Estimates, from a fitted model

ML-estimated highest phonon frequency [cm^-1]:
PbS0.95Se0.05 [Fm-3m], 75
Ag2TiF6, 640
Ti3Zn7Pb3O20, 680
Li3BSe3, 880
Zn0.994Cr1.9Al0.003O4.101, 690
Ta4SiSe8, 450
LuGaO3, 710
PtAsS3F, 520